Estimated by a model fitted to DFT

formula, symmetry, system, functional, remark, result
zinc-blende GaAs, F-43m, Si on Ga's site next to Te on As's site, estimated HSE06, shallow levels aren't counted, transition level ε(0/+2) measured from the VBM 1.22 eV
HZO, Pc, "complex of a Cu-for-Hf substitution and a Ge-for-Zr substitution, atomically ordered alloy", ML-estimated HSE06, -, binding energy E_b (energy released on pairing) for (Cu_Hf–Ge_Zr)^{0} formed from Cu_Hf^{0} + Ge_Zr^{0} 0.64 eV
boron nitride, F-43m, complex of a Ge-for-B substitution and a Ni interstitial, estimated HSE06, -, binding energy E_b (energy released on pairing) for (Ge_B–Ni_i)^{+3} formed from Ge_B^{+1} + Ni_i^{+2} -1.72 eV
wurtzite zinc oxide, P6_3mc, complex of a Cl-for-O substitution and an In-for-Zn substitution, ML-HSE06, -, binding energy E_b (energy released on pairing) for E_F at the CBM -0.79 eV
4H-silicon carbide, -, complex of a Be-for-Si substitution and a Ni interstitial, ML-estimated HSE06, -, binding energy E_b (energy released on pairing) for neutral defects 3.19 eV
polar orthorhombic hafnium oxide, Pca2_1, complex of a W-for-Hf substitution and a W-for-Hf substitution, ML-estimated HSE06, shallow levels aren't counted, transition level ε(−6/−4) measured from the VBM 5.55 eV
w-aluminum nitride, -, complex of a C-for-N substitution and a Te-for-N substitution, surrogate HSE06, -, binding energy E_b (energy released on pairing) for (C_N–Te_N)^{+2} formed from C_N^{+1} + Te_N^{+1} 1.26 eV
C, Fd-3m, interstitial Co next to interstitial N, ML-estimated HSE06, -, binding energy E_b (energy released on pairing) for (Co_i–N_i)^{0} formed from Co_i^{+1} + N_i^{-1} 3.32 eV